compound; space group; case; theory; remark; result
CoGaPdRu; Cmmm; -; ML-r2SCAN meta-GGA; -; plasma energy ħω_p 4.4 eV
PS4Sc; P-3m1; -; ML-DD-r2SCANH; -; estimated E_gap 3.0 eV
Na3Li12GaF18; P21/c; (110) surface, from the bulk band edges; ML-HSE06 hybrid DFT; -; ionization potential 9.2 eV
BiCaMg2N; P4/mmm; -; ML-r2SCAN meta-GGA; -; K0 70 GPa
ZrCu5 on top of 6H-SiC(000-1); -; -; ML-r2SCAN meta-GGA; -; specific interface energy γi 1.4 J m⁻²
ZrVSi on top of c-BN(001); -; -; ML-r2SCAN meta-GGA; -; specific interface energy γi 3.2 J m⁻²
amorphous B52Cr35Te13 oxide; -; -; ML-r2SCAN+rVV10; a learned potential made the glass; E_form -2.2 eV/atom
Ge8Mo5N22Nb3Ti2; P3m1; -; ML-r2SCAN meta-GGA; -; estimated E_gap 0.0 eV
melt-quenched amorphous Al0.71La0.29O1.5; -; -; ML-r2SCAN meta-GGA; a learned potential made the glass; ε(0) 13
Ga5HNb6; C2/m; -; ML-r2SCAN meta-GGA; -; estimated E_gap 0.0 eV
GeHgBeAlTe4; Pc; interstitial Na; an ML model of the study of a defect (r2SCAN, against HSE06's band edges); further charges may be stable; defect formation energy at mid-gap under the most favorable growth conditions 1.2 eV
melt-quenched amorphous La0.6Si0.26B0.14O1.63; -; -; ML-r2SCAN+rVV10; a learned potential made the glass; Young's modulus 75 GPa
Ta4CoNiMo2O17; Cmc21; -; ML-r2SCAN+U; -; estimated E_gap 1.2 eV
bilayer of TiOI; -; -; ML-r2SCAN+rVV10; this method failed a lab check; work of adhesion 0.25 J m⁻²
Al2InLi3S6; P1; -; ML-r2SCAN meta-GGA; -; mh* 2.1 m₀
amorphous Ta49Si32Al19 oxide; -; -; ML-r2SCAN+rVV10; a learned potential made the glass; mass density 5.1 g/cm3